Task: estimate the ML-r2SCAN with HSE06 band edges result for the La₄Rh₃–AlGaN₂(0001) interface (remark: this method failed a lab check).
Answer: n-type Schottky barrier height 0.92 eV

Q: What does ML-r2SCAN with HSE06 band edges give for MnSi on SiGe(110) (remark: this method failed a lab check)?
A: The n-type Schottky barrier height is 0.64 eV.

Q: What does ML-r2SCAN with HSE06 band edges give for the Nb₄N₅–ZnO(0001̄) interface (remark: this method failed a lab check)?
A: The n-type Schottky barrier height is 0.17 eV.

Q: What does ML-r2SCAN with HSE06 band edges give for the MoN–diamond(110) interface (remark: this method failed a lab check)?
A: The n-type Schottky barrier height is 4.14 eV.

Q: What does ML-r2SCAN with HSE06 band edges give for the HfGa₂–Ge(110) interface (remark: this method failed a lab check)?
A: The n-type Schottky barrier height is 0.44 eV.

Task: estimate the ML-r2SCAN with HSE06 band edges result for the VPd₂–Ge(110) interface (remark: this method failed a lab check).
Answer: n-type Schottky barrier height 0.63 eV

Q: What does ML-r2SCAN with HSE06 band edges give for Y2Au on 4H-SiC(0001) (remark: this method failed a lab check)?
A: The n-type Schottky barrier height is 1.21 eV.

Task: estimate the ML-r2SCAN with HSE06 band edges result for the ZrSi–c-BN(110) interface (remark: this method failed a lab check).
Answer: n-type Schottky barrier height 3.08 eV

Q: What does ML-r2SCAN with HSE06 band edges give for the PtSn₄–diamond(100) interface (remark: this method failed a lab check)?
A: The n-type Schottky barrier height is 4.59 eV.

Q: What does ML-r2SCAN with HSE06 band edges give for the ZrW₂–GaN(0001̄) interface (remark: this method failed a lab check)?
A: The n-type Schottky barrier height is 0.42 eV.

Q: What does ML-r2SCAN with HSE06 band edges give for the VGe₂–GaN(0001̄) interface (remark: this method failed a lab check)?
A: The n-type Schottky barrier height is 0.70 eV.

Q: What does ML-r2SCAN with HSE06 band edges give for the Pt₂Si–ZnTe(001) interface (remark: this method failed a lab check)?
A: The n-type Schottky barrier height is 1.31 eV.

Q: What does ML-r2SCAN with HSE06 band edges give for Rh2Sn on AlN(10-10) (remark: this method failed a lab check)?
A: The n-type Schottky barrier height is 3.22 eV.

Task: estimate the ML-r2SCAN with HSE06 band edges result for the Zr₂Rh–Ga₂AsSb(110) interface (remark: this method failed a lab check).
Answer: n-type Schottky barrier height 0.03 eV

Task: estimate the ML-r2SCAN with HSE06 band edges result for the PtGa₂–SiGe(100) interface (remark: this method failed a lab check).
Answer: n-type Schottky barrier height 0.84 eV

Q: What does ML-r2SCAN with HSE06 band edges give for the HfMo₂–3C-SiC(100) interface (remark: this method failed a lab check)?
A: The n-type Schottky barrier height is 0.42 eV.